Estimated by a model fitted to DFT

crystal	method	remark	result
film of zinc-blende BN(100) on Pd$_3$P$_2$S$_8$(0001)	ML-r²SCAN+rVV10	-	interface separation energy 0.5 J/m2
film of AuSn(0001) on β-Co(100)	ML-r²SCAN+rVV10	-	interface separation energy 2.8 J/m2
film of FeAl$_6$(111) on Tc(0001)	ML-r²SCAN+rVV10	-	interface separation energy 4.1 J/m2
film of ThGe(100) on ZnSb$_2$O$_6$(100)	ML-r²SCAN+rVV10	this method failed a lab check: work of separation	interface separation energy 2.9 J/m2
Pm-3m CoAl(110) on Cmc21 Ca3Ti2O7(100)	ML-r²SCAN+rVV10	this method failed a lab check: work of separation	interface separation energy 1 J/m2
film of RuO$_2$(110) on CaMg$_2$As$_2$(0001)	ML-r²SCAN+rVV10	this method failed a lab check: work of separation	interface separation energy 1.6 J/m2
film of MgB$_2$(10$\bar{1}$1) on Ti$_5$Al$_2$C$_3$(0001)	ML-r²SCAN+rVV10	-	interface separation energy 3.8 J/m2
film of TaNi$_3$(010) on TiRe(111)	ML-r²SCAN+rVV10	-	interface separation energy 5.8 J/m2
P6/mmm TaB2(0001) on I4/mmm NbGa3(112)	ML-r²SCAN+rVV10	-	interface separation energy 4.3 J/m2
film of PdCu$_3$(100) on Te(10$\bar{1}$0)	ML-r²SCAN+rVV10	this method failed a lab check: work of separation	interface separation energy 1.9 J/m2
I4/mcm Mo5Si3(110) on P63/mcm Zr5Al3C(10-10)	ML-r²SCAN+rVV10	-	interface separation energy 3.7 J/m2
film of HoRh(110) on InSb(100)	ML-r²SCAN+rVV10	this method failed a lab check: work of separation	interface separation energy 1.9 J/m2
I-42m V3S(110) on Cmcm Nb2B3(111)	ML-r²SCAN+rVV10	-	interface separation energy 4 J/m2
interface between Sb(0001) and MgB$_2$(10$\bar{1}$1)	ML-r²SCAN+rVV10	this method has passed no lab check, and failed one on pairs that react	work of interfacial separation per unit area 0.9 J/m2
film of MnIr(112) on Ti$_2$AlC(0001)	ML-r²SCAN+rVV10	-	interface separation energy 4.7 J/m2
film of Ti$_5$Te$_4$(110) on hexagonal NbN(10$\bar{1}$1)	ML-r²SCAN+rVV10	-	interface separation energy 1.8 J/m2
Cmcm HfGe2(010) on Fd-3m LaRu2(110)	ML-r²SCAN+rVV10	-	interface separation energy 3.8 J/m2
F-43m AlP(110) on I-42d ZnGeP2(110)	ML-r²SCAN+rVV10	-	interface separation energy 2.2 J/m2
film of Re(0001) on Cu$_3$Sn(100)	ML-r²SCAN+rVV10	-	interface separation energy 4 J/m2
film of PrOI(001) on SrZn$_2$P$_2$(10$\bar{1}$1)	ML-r²SCAN+rVV10	-	interface separation energy 0.2 J/m2
film of Ni(100) on Ge(110)	ML-r²SCAN+rVV10	this method failed a lab check: work of separation	interface separation energy 3.6 J/m2
Pm-3n V3Sb(111) on I41/amd TbPO4(100)	ML-r²SCAN+rVV10	this method failed a lab check: work of separation	interface separation energy 1.7 J/m2
film of rock-salt NbN(100) on BaSiN$_2$(010)	ML-r²SCAN+rVV10	this method failed a lab check: work of separation	interface separation energy 0.5 J/m2
film of Ta(100) on RbNdSe$_2$(10$\bar{1}$4)	ML-r²SCAN+rVV10	this method failed a lab check: work of separation	interface separation energy 1.4 J/m2